Note: every value here is a machine-learned estimate of the named method's result; none was calculated or measured. Some random noise has been added.

The ML-predicted r2SCAN+rVV10 relaxed film-substrate work of separation for Cd(0001) bonded to Mo-ended SrMoO3(001) (cubic perovskite structure) with Cl at 13.8 atoms per nm² in between (remark: this method has passed no lab check, and failed one on pairs that react) is 0.86 J/m².
The predicted binding energy (separated minus paired, all defects neutral) for an interstitial Au atom and interstitial Na on neighbouring sites in bixbyite Sc2O3, using ML-predicted HSE06, is 3.23 eV.
[ML-predicted HSE06] The neutral complex binding energy for the first-neighbour pair formed by an interstitial Nb atom and Al at an interstitial site in SiGe, ordered as zinc blende (the real alloy is random) is about 0.9 eV.
The ML-predicted HSE06 number for the defect-defect binding energy of the 1NN complex of one P atom in place of a host Zr atom with the Fe_Zr substitutional defect in ZrO2 (remark: all defects neutral) is 4.8 eV.
Note that the ML-predicted r2SCAN segregation energy (energy change on moving the dopant from inside the semiconductor to its most stable interface site) for one Ga atom in place of a host Si atom at the buried interface of CuSe2-covered Si(001) (remark: an idealized interface) is -1.68 eV.
If you need the pair dissociation energy (energy needed to split the neutral pair into isolated neutral defects) for an interstitial Mn atom directly beside a single Sb atom replacing O in fluorite CeO2, ML-predicted HSE06 gives about 1.54 eV.
The ML-predicted r2SCAN number for the relaxed work of separation of the Ag(111)/Ti-ended Ti5Si3(10-11) (Mn5Si3 structure) interface after the addition of a sheet density of 4.9e14 O atoms per cm² (remark: not checked against measurements) is 0.75 J/m².
The segregation energy (final minus initial energy as the dopant leaves the semiconductor interior for the best interface site) obtained with ML-predicted r2SCAN for the P-on-Si substitution at the interface of Si(111) with an overlayer of PtGe (remark: an idealized interface) is -0.47 eV.
At the ML-predicted r2SCAN level, the interfacial work of separation for Ir(111) on Pd2Si(0001) (Fe2P structure) with B at an areal density of 12.0 nm^-2 between them (remark: not checked against measurements) is 2.35 J/m2.
The ML-predicted HSE06 result for the defect binding energy (pair and separate parts all uncharged, positive means bound) of the first-neighbour pair formed by Be on the Ga sublattice and one Cu atom in an interstitial position in wurtzite GaN is 3.5 eV.
Method: ML-predicted r2SCAN; property: segregation energy (minimum dopant energy over interface sites minus its energy within the semiconductor); structure: an interstitial Al atom at the Nb/Si(110) interface (remark: an idealized interface); value: -2.4 eV.
Entry for a dopant-vacancy complex of composition B3MgV in silicon: ML-predicted HSE06 total binding energy (neutral cluster relative to all its separate neutral parts, positive if bound) = 3.6 eV.
System: ZnO with the Sr-on-Zn substitution sitting right next to N on the O sublattice; functional: ML-predicted HSE06; neutral-pair binding energy (positive when the pair is more stable than its separate neutral parts): 0.12 eV.
ML-predicted HSE06 predicts the binding energy (drop in energy from two distant neutral defects to one neutral pair) for the nearest-neighbour pair of the Fe interstitial and Be on the Si sublattice in SiGe, ordered as zinc blende (the real alloy is random) to be 2.0 eV.
ML-predicted HSE06 neutral-state binding energy for SiGe containing one Hf atom in an interstitial position and one Sc atom in an interstitial position as nearest neighbours: 1.3 eV.
ML-predicted HSE06 puts the defect binding energy (pair and separate parts all uncharged, positive means bound) for interstitial H directly beside the Cu_Si substitutional defect in SiGe (F-43m) at about 1.9 eV.
